Surrogate-model predictions

crystal	functional	remark	interface separation energy [J/m²]
fcc Ag(110)/rock-salt LiI(111)	ML-r2SCAN+rVV10	this method failed a lab check: work of separation	0.6
bcc Mo(110)/hexagonal Ta3AlC2(0001)	ML-r2SCAN+rVV10	-	5.59
cubic RuAl(110)/orthorhombic BaAg2(121)	ML-r2SCAN+rVV10	-	2.04
tetragonal Mo3B2(100)/cubic YNiBi(110)	ML-r2SCAN+rVV10	this method failed a lab check: work of separation	2.97